Estimates, from a fitted model

For each compound: ML-estimated thermal conductivity κ [W/mK]; ML-estimated T_m [K]; ML-estimated Debye temperature Θ_D [K]; ML-estimated bulk modulus [GPa]; ML-estimated energy of formation [eV/atom]
Ba5Al2P6 1.2 1616 260 43.3 -1.18
HgSb 3.5 543 140 40.0 0.01
Sc0.3Yb1.7Si2O7 4.0 2143 510 153 -3.50
YMg2Sb2 3.8 1617 280 46.5 -0.79
lithium ytterbium europium fluoride (Li2YbEuF8) 3.0 1264 360 75 -3.90
BaH12N2O2F4 1.2 530 330 24.0 -1.39
AlTe 7.9 1198 200 27.9 -0.52
selenium hexafluoride (SeF6) 1.5 154 150 6.9 -1.62
Mg4Be2Ge2C 5.6 1407 590 77 -0.21
Ba2P4S13 1.3 1029 220 23.0 -0.89
copper tin phosphide (Cu3SnP7) 3.3 1040 390 79 -0.16
CeS3Cu2 1.6 1345 290 73 -1.25
rubidium europium cadmium chloride (RbEu3CdCl9) 0.9 949 190 29.4 -2.43
thallium bismuth sulfide (TlBi5S8) 0.68 1009 190 40.2 -0.34
AsB3O6 5.7 666 410 30.0 -2.27
magnesium cobalt telluride (Mg0.04Co0.96Te) 10 1202 240 64 -0.20
aluminum selenide (Al4Se3) 2.0 1204 320 45.2 -0.70
CeOSbTe2 0.73 1275 180 49.4 -1.55
Rb3LiBe2F8 1.4 867 280 28.7 -3.35
Ba3Ge2Fe3SbO14 2.0 1567 360 92 -2.26
lithium barium rhenium oxide (LiBa3ReO6) 1.4 1744 300 88 -2.61
Nd2Yb2Ho2Ge6O21 3.1 1987 420 137 -2.90
barium magnesium orthosilicate (BaMgSiO4) (Pnma) 2.0 1852 430 85 -3.34
manganese chromium sulfide (Mn0.85Cr0.15S) 2.0 1559 310 64 -0.98
calcium chromium antimonide (CaCrSb) 4.0 1545 250 50 -0.64
W0.85Te0.15O3 5.8 1396 390 77 -2.00
beryllium phosphide (Be3P2) 20 1981 750 98 -0.49
cobalt oxide (CoO3) 6.9 579 370 37.0 -0.63
manganese mercury telluride (MnHgTe2) (F-43m) 1.2 1033 140 37.4 -0.34
tantalum manganese sulfide (TaMnS3) 4.5 1528 260 66 -1.16
Tl9SbS6 0.38 707 110 20.7 -0.35
cerium yttrium phosphide (CeYP2) 2.8 2250 350 91 -1.75